Estimates, from a fitted model

Columns: ML-estimated Young's modulus E [GPa]; ML-estimated melting point [kelvin]; ML-estimated formation enthalpy [eV/atom]
Eu2Lu2O21Si6Yb2 is 170 2091 -3.48
Nb0.1Ta0.9C0.98 is 513 3918 -0.74
Pm-3m Tm0.9Pr0.1Ru3C is 260 2046 -0.31
Hf0.033Ti0.517Ta0.44V0.01C is 507 3344 -0.90
Ga5Fe2Ir5 is 210 1447 -0.37
Sr8Br9N7C4 is 34 1074 -1.59
Mn1.97Mo1.03 is 250 1788 -0.04
HfNbNiTiVN5 is 350 2022 -1.29
Sr3Hf2S7 is 90 1830 -2.10
Ta0.1V0.9C is 460 2933 -0.56
NbIn2 is 140 1428 -0.11
Zr2.08Ni2Sn0.92 is 180 1684 -0.64
Ga6P is 90 544 -0.13
ClO is 11 157 -0.15
Fm-3m Fe0.3Cu0.7 is 130 1224 0.08
Eu1.94Dy0.06O3 is 140 2396 -3.47